Machine-learning estimates for possibly hypothetical materials (not calculations)

With an ML model of a dielectric-dependent hybrid + spin-orbit coupling, we obtain for the β-Al0.75In0.25GaO3/β-(Al0.25Ga0.75)2O3 heterojunction, strained to β-Al1.25Ga0.75O3 (−201) (remark: this method failed a lab check) a hole barrier from the first layer into the second of 0.15 eV. Calculations on the β-Al0.75In0.25GaO3/β-Al1.25In0.25Ga0.5O3 heterojunction, strained to β-Al1.25In0.25Ga0.5O3 (001) with an ML model of a dielectric-dependent hybrid + spin-orbit coupling (remark: this method failed a lab check) yield a hole barrier from the first layer into the second of 0.19 eV. With an ML model of a dielectric-dependent hybrid + spin-orbit coupling, we obtain for PbHf0.25Sn0.75O3/SrZr0.25Ti0.75O3 on SrTiO3(001) (remark: this method failed a lab check) a hole barrier from the first layer into the second of 0.68 eV. Calculations on the β-Al0.5In0.25Ga1.25O3/β-Al0.5In0.5GaO3 heterojunction, strained to β-In0.25Ga1.75O3 (010) with an ML model of a dielectric-dependent hybrid + spin-orbit coupling (remark: this method failed a lab check) yield a hole barrier from the first layer into the second of -0.09 eV.